Estimated by a model fitted to DFT

1. R-3m TlErS2(0001) on I4/mcm CsN3(100): ML-r²SCAN+rVV10 work per unit area to separate the interface into two free surfaces 0.23 J/m²